A fitted model's guesses for real and hypothetical materials.

interface between VRh and Si(001), with In segregation by ML-r2SCAN with HSE06 band edges (remark: this method failed a lab check) → hole barrier 0.5 eV